{"compound": "La4Mg2Pd5", "space_group": "P3m1", "method": "ML-r²SCAN", "energy of the lowest plasmon mode [eV]": 10.7}